Rough figures, taken from calculations and perturbed at random.

With approximate r2SCAN+rVV10 with HSE06 band edges, the valence band offset of MoTe$_2$ with respect to HfNBr for 1L-HfNBr/1L-MoTe$_2$ (remark: this method failed a lab check: barrier for holes) is about 1.63 eV.
At the approximate r2SCAN+rVV10 with HSE06 band edges level, the valence band offset of HfNCl with respect to WSe$_2$ for 1L-WSe$_2$/1L-HfNCl (remark: this method failed a lab check: barrier for holes) is -2.91 eV.
Evaluating the valence band offset of BiOCl with respect to LaOI for LaOI on BiOCl (remark: this method failed a lab check: barrier for holes) with approximate r2SCAN+rVV10 with HSE06 band edges gives -1.17 eV.
With approximate r2SCAN+rVV10 with HSE06 band edges, the valence band offset of WS$_2$ with respect to HfSSe for 1L-HfSSe/1L-WS$_2$ (remark: this method failed a lab check: barrier for holes) is 0.21 eV.
Applied to 1L-LaOI/1L-HfS$_2$ (remark: this method failed a lab check: barrier for holes), approximate r2SCAN+rVV10 with HSE06 band edges gives the valence band offset of HfS$_2$ with respect to LaOI as 0.20 eV.
The valence band offset of In$_2$Se$_3$-tet with respect to antimonene that approximate r2SCAN+rVV10 with HSE06 band edges assigns to antimonene on In2Se3-tet (remark: this method failed a lab check: barrier for holes) is -0.7 eV.
As for 1L-WS$_2$/1L-Mo$_x$W$_{1-x}$Te$_2$ (x = 0.25) (remark: this method failed a lab check: barrier for holes), the valence band offset of Mo$_{0.25}$W$_{0.75}$Te$_2$ with respect to WS$_2$ with approximate r2SCAN+rVV10 with HSE06 band edges comes out at about 0.90 eV.
The approximate r2SCAN+rVV10 with HSE06 band edges functional places the valence band offset of Mo$_{0.5}$W$_{0.5}$Se$_2$ with respect to HfSSe for 1L-HfSSe/1L-Mo$_x$W$_{1-x}$Se$_2$ (x = 0.5) (remark: this method failed a lab check: barrier for holes) at about 0.8 eV.
At the approximate r2SCAN+rVV10 with HSE06 band edges level, the valence band offset of MoSi$_2$N$_4$ with respect to Mo$_{0.75}$W$_{0.25}$S$_2$ for 1L-Mo$_x$W$_{1-x}$S$_2$ (x = 0.75)/1L-MoSi$_2$N$_4$ (remark: this method failed a lab check: barrier for holes) is 0.23 eV.
Result for 1L-PdSe$_2$/1L-MoSe$_2$ (remark: this method failed a lab check: barrier for holes), approximate r2SCAN+rVV10 with HSE06 band edges level, valence band offset of MoSe$_2$ with respect to PdSe$_2$: 0.62 eV.
The approximate r2SCAN+rVV10 with HSE06 band edges valence band offset of HfNCl with respect to LaOI for 1L-LaOI/1L-HfNCl (remark: this method failed a lab check: barrier for holes) is about -0.31 eV.
In the case of 1L-WSeTe/1L-phosphorene (remark: this method failed a lab check: barrier for holes), the valence band offset of phosphorene with respect to WSeTe from approximate r2SCAN+rVV10 with HSE06 band edges is about -0.2 eV.
The table lists the approximate r2SCAN+rVV10 with HSE06 band edges valence band offset of InOBr with respect to BiOCl for 1L-BiOCl/1L-InOBr (remark: this method failed a lab check: barrier for holes) as about 0.5 eV.
The valence band offset of CH with respect to BN that approximate r2SCAN+rVV10 with HSE06 band edges assigns to 1L-BN/1L-CH (remark: this method failed a lab check: barrier for holes) is about 1.45 eV.
System: 1L-Mo$_x$W$_{1-x}$Se$_2$ (x = 0.5)/1L-SnS$_2$ (remark: this method failed a lab check: barrier for holes); functional: approximate r2SCAN+rVV10 with HSE06 band edges; valence band offset of SnS$_2$ with respect to Mo$_{0.5}$W$_{0.5}$Se$_2$: -2.34 eV.
Using approximate r2SCAN+rVV10 with HSE06 band edges, we find that the valence band offset of WSTe with respect to MoSi$_2$N$_4$ for 1L-MoSi$_2$N$_4$/1L-WSTe (remark: this method failed a lab check: barrier for holes) is 1.6 eV.
